Source of all values: a machine-learned model estimating the named method's output, not calculations or measurements. Some random noise has been added.

Q: What is the ML-predicted r²SCAN relaxed separation work for a film of Al (001) on VN (001) with chlorine at a coverage of 0.20 ML at the interface (remark: not checked against measurements)? A: 0.6 J m⁻².
As for the Au_{Ge}–Cd_{Ge} pair in diamond-cubic germanium, the binding energy of the complex (positive = bound) for neutral pair from neutral constituents with ML-predicted HSE06 comes out at 0.9 eV.
If you need the complex binding energy (energy cost of separating the pair) for neutral defects for Be on Si's site next to H on Si's site in diamond cubic Si (Fd-3m), ML-predicted HSE06 gives 1.6 eV.
The entry for Ag (111)/LaOBr (001) with an amount of hydrogen equivalent to 0.21 ML between film and substrate (remark: not checked against measurements) records the ML-predicted r²SCAN work of separation after relaxation as 0.2 J m⁻².
We consider the hafnium interstitial at the junction of amorphous Sc$_{0.9}$Al$_{0.1}$O$_{1.5}$ and Si (100) (remark: an idealized interface; a learned potential made the glass), for which the ML-predicted r²SCAN segregation energy (dopant energy at the best interface site minus that inside the semiconductor) is -4.4 eV.
For a defect pair of a palladium substitutional and an arsenic substitutional (PdGe–AsGe) in Ge, the pair binding energy for neutral defects (positive if bound) expected from ML-predicted HSE06 is 1.9 eV.
Method: ML-predicted r²SCAN; property: interfacial segregation energy (energy at the preferred interface site, taking the semiconductor interior as zero); structure: one zinc atom in an interstitial position at the Si (110) face beneath a layer of IrO$_{2}$ (remark: an idealized interface); value: -1.4 eV.
The ML-predicted r2SCAN+rVV10 data give the relaxed separation work (lower of the values for leaving the impurity on the film or on the substrate) for the Ir (001)/Li$_{2}$CO$_{3}$ (001) interface with fluorine at 5.8 atoms per nm² (remark: this method failed a lab check: a work of adhesion's change between two substrates) as about 0.6 J m⁻².
As for the C interstitial complexed with substitutional Cu in diamond-cubic Ge (Fd-3m), the binding energy (neutral pair from neutral constituents, isolated defects minus complex) with ML-predicted HSE06 comes out at 1.91 eV.
Applied to an interface between Hf$_{3}$Si$_{2}$ (U3Si2 type) and Ge (111) containing tin at a site normally held by Ge (remark: an idealized interface), ML-predicted r²SCAN gives the segregation energy (negative when the best interface site is more stable than a site inside the semiconductor) as about -0.3 eV.
Applied to the zinc interstitial at the interface between Ti$_{2}$In$_{5}$ and Si (100) (remark: an idealized interface), ML-predicted r²SCAN gives the interface segregation energy (lowest-energy interface site minus semiconductor bulk site) as -2.2 eV.
For the Al (111)/B-terminated AlB$_{2}$ (0001) interface with 2/3 ML of chlorine (remark: not checked against measurements), the ML-predicted r²SCAN relaxed work of separation (cost per unit area of detaching the film, with the impurity on the more favourable face) is 0.11 J m⁻².
